# Values estimated by a neural network for real and hypothetical materials

ML-DFT-r2SCAN gives Zr5CoB2Mo (Cmcm) a cohesive energy of the solid of 6.08 eV/atom.
ML-r²SCAN+rVV10 gives Zn6SeS4 (Cmcm, orthorhombic) an estimated band gap with SOC of 0.51 eV.
ML-r²SCAN+rVV10 shifted to the HSE06 gap gives ordered Cs1.5Rb0.5IN3 (P1, triclinic) a long-wavelength refractive index of 1.77.
ML-DFT-r2SCAN gives MnZr2Te4 (C2/m) a volume dependence of the magnetic moment, ∂ln m/∂ln V of 0.39.
ML-r²SCAN+rVV10 predicts that a film of TiN(001) on Y2SiO5(−111) (X2 oxyorthosilicate structure) (remark: this method failed a lab check) has an equilibrium wetting angle θeq of 109 °.
ML-DFT-r2SCAN predicts that iron palladium (P-3, trigonal) has an unscreened Drude plasma energy of 5.62 eV.
ML-DFT-r2SCAN gives Y2Ni3As4IrAu3 (P-4m2) a C_abs/V of a small sphere in water (400–700 nm) of 17.1 μm²/μm³.
ML-r²SCAN+rVV10 with HSE06 band edges gives the Sc vacancy in ScPSe3S (P-1, triclinic) (at the defect's most favorable μ limit) (remark: further charges may be stable) a charge-state +1 formation energy (EF at the VB maximum) of 0.96 eV.
ML-r²SCAN+U predicts that CrBON (P2_1/c, monoclinic) has an E of 265 GPa.
ML-DFT-r2SCAN gives KZnBe3F9 (P-6c2, hexagonal) (temp. 300 K) a percentage of lattice thermal conductivity from wave-like tunnelling of 42.3.
ML-DFT-r2SCAN predicts that Sc4NiAl2Ag (R-3m) has a resistivity–mean free path product (ρλ) of 16.3 ×10⁻¹⁶ Ω m².
ML-r²SCAN+SOC predicts that BaLiYAgSe2F5 (P1, triclinic) has a SOC-corrected r2SCAN band gap of 1.36 eV.
ML-r²SCAN+U shifted to the HSE06 gap gives Rb3Fe5O9 (C2/c) a photon energy at which the direct absorption coefficient reaches 10 μm⁻¹ of 4.19 eV.
ML-r²SCAN+rVV10 predicts that body-centered cubic W(100) on top of anti-ThCr2Si2-type Gd2BiO2(001) has a contact potential difference of -0.09 eV.
ML-DFT-r2SCAN gives ordered Pd2RhSn0.5Si0.5 (P-6m2, hexagonal) an ε2 at 1.5 eV excluding the intraband (Drude) term of 26.8.
ML-r²SCAN+rVV10 predicts that PbAsTe2 (Pmmm, orthorhombic) has a reflectivity at 450 nm of 81.0 %.
ML-DFT-r2SCAN gives Sc4RhZn (F-43m) an elastic constant C11 of 122 GPa.
ML-r²SCAN+rVV10 predicts that Ca9Sc2Sn3As2O9 (P4_2/mcm, tetragonal) has a bulk modulus of elasticity of 75 GPa.
ML-DFT-r2SCAN gives Mg3Tl2NiSbPd21 (I4mm) an ε2 at 3 eV excluding the intraband (Drude) term of 10.9.
ML-r²SCAN+SOC gives yttrium(III) bromide (P-3c1, trigonal) an energy separation of the spin-split valence bands of 0.00 meV.
ML-DFT-r2SCAN gives TbZn2Ge (Pnma, orthorhombic) a reflectivity at 650 nm of 54.5 %.
ML-r²SCAN shifted to the HSE06 gap predicts that Nb2Ni3Se8 (Pbam, orthorhombic) has a long-wavelength refractive index of 3.89.
ML-r²SCAN+rVV10 with HSE06 band edges predicts that a trigonal ZrS2(0001)/tetragonal SnO2(110) junction, fit 2 has a conduction band discontinuity ΔEc (positive if higher in ZrS2) of 0.93 eV.
ML-DFT-r2SCAN gives ZnFe3Te4 (Ima2, orthorhombic) a Debye temperature from the first moment of the phonon density of states of 254 K.